Approximate values from a learned model

ML-r²SCAN+rVV10 with HSE06 band edges run on Mg(0001) (P6₃/mmc) on Sr₂SnS₄(010) (Ama2) (remark: this method failed a lab check) finished: electron barrier = 0.87 eV
ML-r2SCAN meta-GGA run on (010) WHfLi₂N₄ surface in Pc finished: surface energy = 1.25 J/m2
ML-r²SCAN+U run on CoRb₂F₆ in Fm3̄m (remark: without LO-TO splitting) finished: highest zone-center phonon frequency = 622 cm-1
ML-r²SCAN+rVV10 run on amorphous Ge87Ba13 oxide (remark: a learned potential made the glass) finished: formation energy = -1.89 eV/atom
ML-r²SCAN+rVV10 run on Al₂Mg₃Ge₃As₈ in Pnnn finished: bulk modulus = 62 GPa
ML-r²SCAN+rVV10 with HSE06 band edges run on monolayer h-BN on TaS2 (remark: this method failed a lab check) finished: electron barrier = 3.99 eV
ML-r²SCAN with HSE06 band edges run on Al₃GaN₄ in Pm, Li substitutional on Al (remark: further charges may be stable) finished: transition level above valence band (0/-1) = 1.19 eV
ML-HSE06 hybrid DFT run on SrCa3O4 in Cmmm, (110) surface, from the bulk band edges finished: ionization energy = 4.65 eV